Predictions of a model fitted to DFT for known or invented materials

formula; symmetry; theory; surface energy [J/m2]
(111)-oriented monoclinic ordered Cd0.375Zn0.625Br2 surface; No. 10; ML-r2SCAN+rVV10; 0.2